Estimates, from a fitted model

For each compound: ML-estimated band gap [electron-volts]; ML-estimated Debye characteristic temperature [kelvins]; ML-estimated bulk modulus [GPa]
Li0.09K2.91BiO4 is 2.28 244 38
Cd0.03Zn0.97Te is 2.24 223 50
Ga1.9In0.1Se3 is 2.25 236 43
Ag2ZnGeSe3.8S0.2 is 1.67 199 51
Ba2HfGeO6 is 5.02 492 170
Cs3Zr2As5O18 (Cc, #9) is 4.86 322 45
In0.08Ga1.92SiTe3 is 1.01 184 27
Se0.94O0.06 is 1.89 149 14